Approximate values from a learned model for materials that may not exist (not first-principles results).

formula	theory	GB segregation free energy [eV]
Cu(Ba) alloy at 550 K	ML-r²SCAN	-2.32
Al(P) alloy at 500 K	ML-r²SCAN	-0.60
Ir(Ni) alloy at 400 K	ML-r²SCAN	-0.23
Ti(Zr) alloy at 550 K	ML-r²SCAN	-0.16